| Compound | Space group | Theory | Result |
|---|---|---|---|
| trigonal Nb4Mn2CMg | P-3m1, No. 164 | ML-r2SCAN | plasma energy 2.40 eV |
| hexagonal CuRhSc(0001) surface | P-6m2, No. 187 | ML-r2SCAN | workfunction 3.48 eV |